| compound | symmetry | method | highest polar longitudinal frequency [cm-1] |
|---|---|---|---|
| MgTe6O13 | R-3 | ML-DFT (r2SCAN) | 789 |
| LuScCoCuO4 | P-3m1 | ML-DFT (r2SCAN) | 719 |
| BV3O9 | P2_1/c | ML-DFT (r2SCAN) | 1235 |
| Rb2CeP2S7 | P1 | ML-r2SCAN and r2SCAN+rVV10 | 633 |
| I2O3 | R-3c | ML-PBEsol+U | 662 |
| SrZrTeO6 | P-31c | ML-DFT (r2SCAN) | 715 |
| Sr2TbNO6 | P2_1/c | ML-r2SCAN and HSE06 | 1109 |
| Sr6Th2TeSe14S2 | Imm2 | ML-r2SCAN+rVV10 and r2SCAN | 332 |
| KBaAl3GaSb5 | P6_3/mmc | ML-r2SCAN+rVV10 and r2SCAN | 358 |
| Ca10(PO4)6Se | P-3 | ML-DFT (r2SCAN) | 1137 |
| PtHfF6 | R-3m | ML-r2SCAN+U and HSE06 | 676 |
| CsLiCu2I4 | I222 | ML-r2SCAN+rVV10 and r2SCAN | 328 |
| Cu2Ga2Te3S | C2 | ML-r2SCAN and r2SCAN+rVV10 | 332 |
| BaCa3Te4O16 | P2 | ML-DFT (r2SCAN) | 813 |
| NiHf3(AsO4)6 | P1 | ML-r2SCAN+U and HSE06 | 1051 |
| Zn4Te2SeS | I-42m | ML-r2SCAN+rVV10 and r2SCAN | 305 |
| Pb2Mn2CrO9 | P-1 | ML-r2SCAN+U and HSE06 | 970 |
| BiGaTeO6 | P21 | ML-DFT (r2SCAN) | 752 |
| Y2S2(CN2) | P6_3/mmc | ML-DFT (r2SCAN) | 2122 |
| ZnAl2Te4 | P4/nbm | ML-r2SCAN+rVV10 and r2SCAN | 354 |
| Zn3Mn2O7 | Cmc2_1 | ML-r2SCAN+U and HSE06 | 736 |
| Ag2GeI4 | Pmn2_1 | ML-r2SCAN+rVV10 and r2SCAN | 168 |
| BTeSe2 | P1 | ML-r2SCAN and r2SCAN+rVV10 | 762 |
| BaSiF6 | R-3m | ML-DFT (r2SCAN) | 821 |